ML-HSE06 + spin-orbit coupling gives the interface of InxAl1−xAs (x = 0.5) with Al0.25Ga0.75As0.625Sb0.375, pseudomorphic on In0.25Ga0.75Sb(001) an estimated second layer's gap of 0.34 eV.
ML-HSE06 + spin-orbit coupling predicts that the interface of GaAs1−xPx (x = 0.875) with Si1−xGex (x = 0.1875), pseudomorphic on Zn0.625Cd0.375Se(001) has an estimated second layer's gap of 0.49 eV.
ML-HSE06 + spin-orbit coupling predicts that In0.25Ga0.75P/Al0.1875Ga0.8125As on InP(110) has an estimated second layer's gap of 0.7 eV.
ML-HSE06 + spin-orbit coupling gives the interface of InxGa1−xP (x = 0.75) with In0.4375Al0.3125Ga0.25P, pseudomorphic on In0.3125Ga0.6875As(001) an estimated second layer's gap of 1.9 eV.
ML-HSE06 + spin-orbit coupling predicts that the interface of Al0.875Ga0.125As0.1875Sb0.8125 with GaSb, pseudomorphic on GaSb(110) has an estimated second layer's gap of 0.59 eV.
ML-HSE06 + spin-orbit coupling predicts that Hg0.1875Cd0.8125Se/Zn0.875Cd0.125S0.125Te0.875 on GaSb(001) has an estimated second layer's gap of 1.7 eV.
ML-HSE06 + spin-orbit coupling gives the interface of CdSe with Cd0.125Mg0.875S0.4375Te0.5625, pseudomorphic on ZnTe(001) an estimated second layer's gap of 2.6 eV.
ML-HSE06 + spin-orbit coupling gives GaAs0.75Sb0.25/Hg0.25Zn0.625Cd0.125S0.5Te0.5 on In0.3125Al0.25Ga0.4375As(110) an estimated second layer's gap of 1.3 eV.
ML-HSE06 + spin-orbit coupling predicts that the interface of InxAl1−xAs (x = 0.6875) with In0.25Al0.5Ga0.25As0.875P0.125, pseudomorphic on GaP(001) has an estimated second layer's gap of 1.4 eV.
ML-HSE06 + spin-orbit coupling predicts that the interface of GaN with MgxZn1−xO (x = 0.25), pseudomorphic on AlN(0001) has an estimated second layer's gap of 3.1 eV.
ML-HSE06 + spin-orbit coupling gives the interface of InAs1−xSbx (x = 0.125) with GaSb, pseudomorphic on InP(110) an estimated second layer's gap of 0.59 eV.
ML-HSE06 + spin-orbit coupling gives the interface of InP with In0.5Al0.125Ga0.375As, pseudomorphic on In0.5625Ga0.4375As(110) an estimated second layer's gap of 0.8 eV.
ML-HSE06 + spin-orbit coupling predicts that In0.3125Al0.6875As0.0625P0.9375/Al0.25Ga0.75As on GaAs(001) has an estimated second layer's gap of 1.6 eV.
ML-HSE06 + spin-orbit coupling predicts that the interface of InxAl1−xAs (x = 0.75) with In0.4375Al0.4375Ga0.125As, pseudomorphic on InP(001) has an estimated second layer's gap of 1.3 eV.
ML-HSE06 + spin-orbit coupling predicts that the interface of InxGa1−xAs (x = 0.75) with HgxZn1−xTe (x = 0.0625), pseudomorphic on GaSb(110) has an estimated second layer's gap of 1.8 eV.
ML-HSE06 + spin-orbit coupling predicts that the interface of InxGa1−xAs (x = 0.375) with AlxGa1−xP (x = 0.625), pseudomorphic on GaAs(001) has an estimated second layer's gap of 1.8 eV.
ML-HSE06 + spin-orbit coupling predicts that the interface of AlAs1−xPx (x = 0.1875) with In0.25Al0.75As0.875P0.125, pseudomorphic on GaAs(001) has an estimated second layer's gap of 1.8 eV.
ML-HSE06 + spin-orbit coupling gives the interface of Ge1−xSnx (x = 0.125) with Si1−xGex (x = 0.375), pseudomorphic on GaAs(001) an estimated second layer's gap of 0.8 eV.
ML-HSE06 + spin-orbit coupling gives the interface of In0.25Al0.4375Ga0.3125As with In0.25Al0.625Ga0.125Sb, pseudomorphic on GaAs(001) an estimated second layer's gap of 0.58 eV.
ML-HSE06 + spin-orbit coupling gives the interface of In0.125Al0.875P0.5625Sb0.4375 with GaSb, pseudomorphic on GaSb(001) an estimated second layer's gap of 0.59 eV.
ML-HSE06 + spin-orbit coupling gives the interface of InxAl1−xN (x = 0.125) with AlxGa1−xN (x = 0.0625), pseudomorphic on AlN(10−10) an estimated second layer's gap of 3.5 eV.
ML-HSE06 + spin-orbit coupling predicts that In0.625Ga0.375As0.375P0.625/AlP on GaAs(001) has an estimated second layer's gap of 1.9 eV.
ML-HSE06 + spin-orbit coupling gives Hg0.4375Cd0.5625S0.0625Se0.9375/Cd0.3125Mg0.6875Se on GaP0.25Sb0.75(001) an estimated second layer's gap of 2.7 eV.
ML-HSE06 + spin-orbit coupling predicts that the interface of GaN with In0.0625Al0.625Ga0.3125N, pseudomorphic on Al0.1875Ga0.8125N(0001) has an estimated second layer's gap of 4.2 eV.